Machine-learning estimates, not calculations

According to ML-r2SCAN+rVV10, the Au (111)/Ti-ended Ti5Si3 (0001) interface (remark: this method has passed no lab check, and failed one on pairs that react) has a work of separation of 3.33 J/m².